Predictions of a model fitted to DFT for materials that may not exist (not simulated directly).

La2Sc4P3Au3 [Cmcm]; ML-r2SCAN+rVV10 (remark: probably metallic, and in good metals electrons carry most of the heat); minimum lattice thermal conductivity: 0.64 W/(m K)
AlPd3Sc2 [Cmmm]; ML-r2SCAN (remark: probably metallic, and in good metals electrons carry most of the heat); minimum lattice thermal conductivity: 0.82 W/(m K)